Surrogate-model predictions for known or invented materials.

formula; space group; theory; conduction spin splitting coefficient α [eV Å]
AgSrAlF6; #163; ML-r2SCAN + spin-orbit coupling; 0.0000
CdIn4C4H10F12; #160; ML-r2SCAN + spin-orbit coupling; 0.0949
MgN2F2; C2/m; ML-r2SCAN + spin-orbit coupling; 0.0000
LaS2F; #6; ML-r2SCAN + spin-orbit coupling; 0.0593
KLiMnH9; #4; ML-r2SCAN + spin-orbit coupling; 0.0722
ordered K1.5Na1.5Tl3PtO8; #15; ML-r2SCAN + spin-orbit coupling; 0.0000
C11H14BrN3O3S; #2; ML-r2SCAN + spin-orbit coupling; 0.0000
RaSr(SO4)2; #164; ML-r2SCAN + spin-orbit coupling; 0.0000
C3H10NO5P; #14; ML-r2SCAN + spin-orbit coupling; 0.0000
CsGa3S5; #14; ML-r2SCAN + spin-orbit coupling; 0.0000
Cs2InAcO4; #1; ML-r2SCAN + spin-orbit coupling; 0.0772
Sn14H11BrFNS; #2; ML-r2SCAN + spin-orbit coupling; 0.0000
CsTl2SeBr; #11; ML-r2SCAN + spin-orbit coupling; 0.0000
Cs4K7Bi8PdAu12; #64; ML-r2SCAN + spin-orbit coupling; 0.0000
Cs9Rb3Ta3VS16; #1; ML-r2SCAN + spin-orbit coupling; 0.0582
BaCaSF2; #198; ML-r2SCAN + spin-orbit coupling; 0.0820
F2H8N8O6Ca; #15; ML-r2SCAN + spin-orbit coupling; 0.0000
Ag2MnO2F2; #12; ML-r2SCAN + spin-orbit coupling; 0.0000
Li4SeO5; #15; ML-r2SCAN + spin-orbit coupling; 0.0000
Zn11H10Co2I2O2S; #2; ML-r2SCAN + spin-orbit coupling; 0.0000
C2H2BF3IN; #14; ML-r2SCAN + spin-orbit coupling; 0.0000
Na3AmGe3Sb2Te5Se4; #2; ML-r2SCAN + spin-orbit coupling; 0.0001
PbGe2Se2S; Cmc21; ML-r2SCAN + spin-orbit coupling; 0.5231
Ca2YTaN4; #62; ML-r2SCAN + spin-orbit coupling; 0.0000
Ag8CeSi6O18; R-3m; ML-r2SCAN + spin-orbit coupling; 0.0000
F3P4Se3Br3; #62; ML-r2SCAN + spin-orbit coupling; 0.0000
NaPaP2; #166; ML-r2SCAN + spin-orbit coupling; 0.0000
Zr2HfPt4Sb4; #121; ML-r2SCAN + spin-orbit coupling; 0.1471
CsKMo3O10; #62; ML-r2SCAN + spin-orbit coupling; 0.0000
KCsNbOF5; #129; ML-r2SCAN + spin-orbit coupling; 0.0000
Pb5H2N2O6U; C2/c; ML-r2SCAN + spin-orbit coupling; 0.0000
ordered Cs0.25Rb0.75I0.5Cl0.5; #166; ML-r2SCAN + spin-orbit coupling; 0.0000